Surrogate-model predictions

We ran estimated HSE on K on Zr's site next to Y on Hf's site in HfZrO4 in Pc (an ordered alloy) (remark: shallow levels aren't counted) and found that its (0/2−) defect level below the bottom of the conduction band is 4.39 eV.
We ran ML-estimated HSE on the Sr-Y pair (Sr_Zn–Y_In) in IGZO in P2/m, monoclinic (modeled as an ordered alloy) (remark: shallow levels aren't counted) and found that its (2+/1+) defect level below the bottom of the conduction band is 2.94 eV.
When Sc on Si's site next to interstitial O in beta-Si3N4 in P63/m is calculated with ML-estimated HSE (remark: shallow levels aren't counted), the (1−/3−) defect level below the bottom of the conduction band is 2.7 eV.
We ran ML-predicted HSE on the Be-Se pair (Be_Zn–Se_O) in zinc oxide (remark: shallow levels aren't counted) and found that its (4+/3+) defect level below the bottom of the conduction band is 2.49 eV.
We ran surrogate HSE on the P-Ti pair (P_La–Ti_La) in hexagonal lanthanum oxide in P-3m1, trigonal (remark: shallow levels aren't counted) and found that its (0/2−) defect level below the bottom of the conduction band is 0.99 eV.
When the Fe-Nb pair (Fe_Al–Nb_Al) in α-alumina is calculated with ML-HSE (remark: shallow levels aren't counted), the (1−/2−) defect level below the bottom of the conduction band is 0.96 eV.
We ran estimated HSE on the B-Nb pair (B_Be–Nb_Be) in wurtzite beryllium oxide (remark: shallow levels aren't counted) and found that its (1−/2−) defect level below the bottom of the conduction band is 1.91 eV.
We ran surrogate HSE on the Bi-Li pair (Bi_Si–Li_i) in silicon (remark: shallow levels aren't counted) and found that its (2+/1+) defect level below the bottom of the conduction band is 0.36 eV.
We ran ML-predicted HSE on the Mg-Sr pair (Mg_Al–Sr_Al) in aluminum nitride (remark: shallow levels aren't counted) and found that its (1+/0) defect level below the bottom of the conduction band is 5.02 eV.
We ran ML-HSE on the F-Y pair (F_O–Y_Mg) in magnesium oxide (remark: shallow levels aren't counted) and found that its (1+/0) defect level below the bottom of the conduction band is 0.59 eV.
When the Ca-Ge pair (Ca_B–Ge_B) in h-boron nitride in P63/mmc, hexagonal is calculated with estimated HSE (remark: shallow levels aren't counted), the (0/1−) defect level below the bottom of the conduction band is 1.43 eV.
When the As-Ge pair (As_O–Ge_Y) in cubic yttrium oxide is calculated with surrogate HSE (remark: shallow levels aren't counted), the (3+/2+) defect level below the bottom of the conduction band is 3.83 eV.